Output of a DFT surrogate for known or invented materials (not first-principles results)

LaZrTaO6 in P21/m
functional: ML-r2SCAN
mean electron mass: 1.84 electron masses

LiBe2GaSe4 in P-6
functional: ML-r²SCAN+rVV10
mean electron mass: 0.43 electron masses

ZnInAlTeS3 in P1
functional: ML-r²SCAN+rVV10
mean electron mass: 0.28 electron masses

Ca3Ag2Br8 in C2/m
functional: ML-r²SCAN+rVV10
mean electron mass: 0.41 electron masses

Tl3Y2PaTe6 in C2/m
functional: ML-r²SCAN+rVV10
mean electron mass: 3.4 electron masses

Cs2GdAs2 in Ibam
functional: ML-r²SCAN+rVV10
mean electron mass: 2.29 electron masses

Sr2TiFeIr2O12 in P31
functional: ML-r2SCAN
mean electron mass: 5.8 electron masses

Sr12Co7ScO24 in C2
functional: ML-r²SCAN+U
mean electron mass: 26.4 electron masses

Ni3Ti3Nb2O16 in Cm
functional: ML-r²SCAN+U
mean electron mass: 3.5 electron masses

CdB2MoO6 in C2/c
functional: ML-r²SCAN+U
mean electron mass: 9.5 electron masses

BaLaBe2ZnInTe7 in C2/c
functional: ML-r²SCAN+rVV10
mean electron mass: 0.50 electron masses

Na5BiO5 in C2/m
functional: ML-r2SCAN
mean electron mass: 0.47 electron masses

Sr3WO6 in R-3
functional: ML-r²SCAN+rVV10
mean electron mass: 1.60 electron masses

Sr3Cu5Sn2Bi5S15 in P21/m
functional: ML-r2SCAN
mean electron mass: 0.45 electron masses

Na2SrCd2O4 in C2/m
functional: ML-r2SCAN
mean electron mass: 0.37 electron masses

Ra2Y3Si2O8F5 in Pba2
functional: ML-r2SCAN
mean electron mass: 0.52 electron masses